Machine-learning estimates, not calculations

We ran ML-predicted r²SCAN+rVV10 on ZrSe₂(0001) (P-3m1) with a Cu₃Sn(001) (Pmmn) overlayer (remark: this method failed a lab check: work of separation) and found that its work of interfacial separation is 0.4 J/m^2.
We ran ML-predicted r²SCAN+rVV10 on TiGa₃(112) (I4/mmm) with a NbGe₂(10-11) (P6₂22) overlayer and found that its work of interfacial separation is 2.4 J/m^2.
We ran ML-predicted r²SCAN+rVV10 on InAs(110) (F-43m) with a Bi₂Sn₂O₇(110) (Fd-3m) overlayer and found that its work of interfacial separation is 0.6 J/m^2.
When Fm-3m Co2FeAl(100) on Fm-3m Yb(100) is calculated with ML-predicted r²SCAN+rVV10, the work of interfacial separation is 2.4 J/m^2.
When InGaO₃(0001) (P6₃/mmc) with a TiAl(001) (P4/mmm) overlayer is calculated with ML-predicted r²SCAN+rVV10 (remark: this method failed a lab check: work of separation), the work of interfacial separation is 3.9 J/m^2.
We ran ML-predicted r²SCAN+rVV10 on Ti₃AlC(111) (Pm-3m) with a BiTi₈O₇(010) (Cmmm) overlayer and found that its work of interfacial separation is 2.7 J/m^2.
When Tc(10-10) (P6₃/mmc) with a Nb₆C₅(11-1) (C2/m) overlayer is calculated with ML-predicted r²SCAN+rVV10, the work of interfacial separation is 4.1 J/m^2.
We ran ML-predicted r²SCAN+rVV10 on As₂Se₃(010) (P2₁/c) with a MgPd(110) (Pm-3m) overlayer (remark: this method failed a lab check: work of separation) and found that its work of interfacial separation is 1 J/m^2.